Estimated by a model fitted to DFT

[estimated r2SCAN] wurtzite AlN, substitutional Hf on the Al sublattice diffusing with a Al vacancy in the -2 charge state: migration barrier = 2.68 eV